Machine-learning estimates for materials that may not exist (not simulated directly):

We ran ML-r2SCAN+rVV10 on AlAsSe$_{3}$ (Pnma, orthorhombic) (at 300 K) and found that its mode-heat-capacity-weighted average anharmonic linewidth as a percentage of frequency is 2.8.
When RbNaTeI6 (P-1) is calculated with ML-r2SCAN+rVV10 shifted to the HSE06 gap, the photon energy hν at the 1 per micron onset of direct absorption is 2.5 eV.
We ran ML-r2SCAN on Sc$_{9}$Al$_{2}$Ga$_{3}$ (Cmmm, orthorhombic) and found that its calculated density is 3.7 g/cc.
When Y$_{2}$Rh$_{3}$ZnSi$_{4}$ (P-4m2, tetragonal) is calculated with ML-r2SCAN, the reflection dip wavelength λ$_{dip}$ is 442 nm.